According to ML-r²SCAN with hybrid band edges, the 4H-SiC–amorphous Fe₀.₉Sr₀.₁O₁.₄₅ interface (remark: a learned potential made the glass; this method failed a lab check) has a conduction band step from 4H-SiC to Fe₀.₉Sr₀.₁O₁.₄₅ of -0.03 eV. At the ML-r²SCAN+U level, Mg6ZnMnO8 (P4/mmm) shows a bulk modulus K of 169 GPa. According to ML-HSE06, MgYb₄C₃O₁₃ (No. 167) has a high-frequency dielectric constant ε∞ of 3.20. According to ML-r²SCAN+rVV10, melt-quenched amorphous (SiO₂)₀.₈₆₄(B₂O₃)₀.₀₈(Al₂O₃)₀.₀₅₇ (remark: a learned potential made the glass) has a formation energy of -2.92 eV atom⁻¹. According to ML-r2SCAN, an amorphous SiO₂/HfO₂ stack with an oxide layer whose cations are 75% sodium and 25% tantalum (remark: a learned potential made the glass; this method failed a lab check; the HfO2 is largely crystalline) has a shift in threshold voltage of -1.332 V. At the ML-r2SCAN level, a neutral vacancy on the Fe sublattice in PdFeSi₂ (No. 4) (Fe-rich) shows a defect formation energy of 1.09 eV. At the ML-r²SCAN+rVV10 level, ZrSe₂ monolayer/V(110) shows a rigid work of separation of 2.50 J/m2. According to ML-r²SCAN+rVV10, C₁₀H₆O₂N₂F₆ (No. 2) has an estimated energy band gap of 3.08 eV.